Machine-learning estimates, not calculations

Crystal; System; Theory; Migration barrier [eV]
fluorite-type NiSi₂; vacancy-mediated W diffusion on the Ni sublattice; ML-r²SCAN; 3.21
tetragonal ZrO₂; Ge interstitial migration, charge state +4; estimated r²SCAN; 2.52
diamond-cubic Ge; Cr interstitial migration, charge state +2; surrogate r²SCAN; 0.56
zinc-blende CdTe; Co interstitial migration, charge state +2; surrogate r²SCAN; 0.43
orthorhombic Si₂N₂O; As interstitial migration, charge state +3; ML-estimated r²SCAN; 1.08
zinc-blende GaSb; Ni interstitial migration, charge state +1; estimated r²SCAN; 0.28
wurtzite BeO; vacancy-mediated Ga diffusion on the Be sublattice, charge state -1; surrogate HSE06; 1.98
zinc-blende GaP; vacancy-mediated Se diffusion on the P sublattice, charge state +2; ML-estimated r²SCAN; 2.74
α-quartz SiO₂; Al interstitial migration, charge state -1; estimated HSE06; 1.19
rock-salt MgO; vacancy-mediated Sr diffusion on the Mg sublattice, charge state -2; surrogate HSE06; 2.41
anatase TiO₂; Fe interstitial migration, charge state +2; ML-HSE06; 0.85
wurtzite AlN; vacancy-mediated Br diffusion on the N sublattice, charge state +3; surrogate HSE06; 4.56